# Values estimated by a neural network for materials that may not exist (not simulated directly)

When Ba3Rh8O16 (space group P-4m2) is calculated with ML-r2SCAN, the formation energy is -1.4 eV/atom.
When RbGd$_2$AgAt$_6$ (space group F-43m, cubic) is calculated with ML-r2SCAN+rVV10, the formation energy is -1.1 eV/atom.
When tetragonal NbVGe4Pt5 (space group P4/mmm, no. 123) is calculated with ML-r2SCAN, the formation energy is -0.4 eV/atom.
When Ni$_3$GeTa$_2$NbO$_{11}$ (space group C2/c, monoclinic) is calculated with ML-r2SCAN+U, the formation energy is -2.2 eV/atom.